Machine-learning estimates, not calculations

When lanthanum in place of one tungsten atom next to phosphorus replacing a selenium atom in bulk 2H-WSe2 is calculated with ML-estimated HSE06, the association energy for La_W(0) + P_Se(0) → La_W–P_Se(0) is 0.88 eV.